C10H14ClMnN5O5 (P-1), (101) surface, from the bulk band edges | ML-HSE06 hybrid DFT | IP 5.9 eV
Zr2PCl2 (No. 164) | ML-r2SCAN meta-GGA | K_0 30 GPa
HfTiO4 (I41/a), Co on Ti's site, in the growth that favours it most | ML-r2SCAN with HSE06 band edges (remark: further charges may be stable) | defect formation energy at mid-gap 0.7 eV
VLi7O6 (No. 146), (11-20) facet | ML-r2SCAN meta-GGA | surface formation energy 0.7 J m⁻²